Machine-learning estimates, not calculations

SiC (carborundum) (No. 186), diffusion of the As_{Si}-Va_{Si} complex, 4H, triply positive
functional: ML-estimated HSE06 hybrid DFT
migration barrier: 6.58 eV